Crystal  Theory  Remark  n-type SBH [eV]
Cu(111)/PdS₂ monolayer junction  ML-r2SCAN+rVV10 with HSE06 band edges  this method failed a lab check  0.6
Pd(111)/GaSe monolayer junction  ML-r2SCAN+rVV10 with HSE06 band edges  this method failed a lab check  1.2